Estimated by a model fitted to DFT

Formula  Functional  Remark  Work of separation W_sep [J m⁻²]
RbSmS₂(0001) [R-3m]/cadmium bromide (0001) [P6₃mc] [4H polytype] interface  estimated r²SCAN+rVV10  -  0.23
chromium aluminum carbide (10-10) [P6₃/mmc]/diyttrium carbide (10-14) [R-3m] interface  estimated r²SCAN+rVV10  -  1.95
trinickel silicide (100) [Pm-3m]/CuAl(11-2) [C2/m] interface  estimated r²SCAN+rVV10  -  4.21
strontium zinc oxide (001) [Pnma]/potassium telluride (111) [Fm-3m] interface  estimated r²SCAN+rVV10  -  0.5
nickel monoaluminide (110)/lanthanum gallate (010) (orthorhombic perovskite structure)  estimated r²SCAN+rVV10  this method failed a lab check: a work of adhesion's change between two substrates  2.02
nickel disilicide (111) [Fm-3m]/silicon(111) [Fd-3m] interface  estimated r²SCAN+rVV10  this method failed a lab check: work of separation  2.81
Zr(0001) on TiSi2(111) (C49 structure)  estimated r²SCAN+rVV10  this method has passed no lab check, and failed one on pairs that react  3.9
AuZn(110) [Pm-3m]/LaMg₃(110) [Fm-3m] interface  estimated r²SCAN+rVV10  -  2.49
Ti₃Se₄(10-10) [P6₃/m]/nickel subsulfide (01-12) [R32] interface  estimated r²SCAN+rVV10  -  2.09
thorium disulfide (011) [Pnma]/Ba₃Nb₂O₈(01-12) [R-3m] interface  estimated r²SCAN+rVV10  -  1.04
terbium monotelluride (100) [Fm-3m]/LaCd(100) [Pm-3m] interface  estimated r²SCAN+rVV10  -  1.31
lanthanum(111) [Fm-3m]/VIr₃(100) [Pm-3m] interface  estimated r²SCAN+rVV10  -  4.17
cobalt(110) [Fm-3m]/scandium antimonide (100) [Fm-3m] interface  estimated r²SCAN+rVV10  -  2.22
rhodium(001)/scandium disilicate (110) (thortveitite structure)  estimated r²SCAN+rVV10  this method failed a lab check: a work of adhesion's change between two substrates  1.24
P42/mnm RuO2(101) on Fm-3m Pt(111)  estimated r²SCAN+rVV10  -  2.03
titanium monoxide (20-1) [C2/m]/Ca₂AsI(10-14) [R-3m] interface  estimated r²SCAN+rVV10  this method failed a lab check: work of separation  0.83
P41212 Ti5Si4(100) on Fm-3m K2PtCl6(111)  estimated r²SCAN+rVV10  this method failed a lab check: work of separation  1.81
gallium fluoride (10-14) [R-3c]/boron(11-20) [R-3m] interface  estimated r²SCAN+rVV10  -  3.23
lead(111)/SnO2-terminated barium stannate (001) (cubic perovskite structure)  estimated r²SCAN+rVV10  this method failed a lab check: a work of adhesion's change between two substrates  0.95
Ag₃Sn(100) [Pmmn]/aluminum tetraoxycarbide (110) [Cmc2₁] interface  estimated r²SCAN+rVV10  this method failed a lab check: work of separation  0.51
molybdenum monocarbide (10-10) [P-6m2]/germanium selenide (100) [Pnma] interface  estimated r²SCAN+rVV10  this method failed a lab check: work of separation  1.18
Gd₂BiO₂(001) [I4/mmm]/tungsten carbide (10-11) [P-6m2] interface  estimated r²SCAN+rVV10  -  3.38
P63/mmc Ho(10-11) on Pm-3m Sc3InN(100)  estimated r²SCAN+rVV10  -  2.25
Ba₃As₂O₈(01-12) [R-3m]/zinc selenide (110) [F-43m] interface  estimated r²SCAN+rVV10  -  0.87
nickel diantimonide (010) [Pnnm]/Na₂PtO₂(010) [Immm] interface  estimated r²SCAN+rVV10  this method failed a lab check: work of separation  0.84
Fdd2 Sr3P4(110) on Pm-3m BaSnO3(100)  estimated r²SCAN+rVV10  -  1.71
titanium aluminide (101) [P4/mmm]/silver aluminum telluride (101) [I-42d] interface  estimated r²SCAN+rVV10  this method failed a lab check: work of separation  1.46
TiRe(111) [Pm-3m]/RbSmSe₂(0001) [R-3m] interface  estimated r²SCAN+rVV10  this method failed a lab check: work of separation  0.69
NbAu₂(11-20) [P6/mmm]/gold(110) [Fm-3m] interface  estimated r²SCAN+rVV10  -  2.85
PrMg₂(100) [Fd-3m]/Cu₂CdGeTe₄(001) [I-42m] interface  estimated r²SCAN+rVV10  this method failed a lab check: work of separation  2.2
lithium(110) [Im-3m]/SrGa₄(103) [I4/mmm] interface  estimated r²SCAN+rVV10  -  1.43
niobium nitride (10-11) [P-6m2]/platinum silicide (101) [Pnma] interface  estimated r²SCAN+rVV10  -  3.33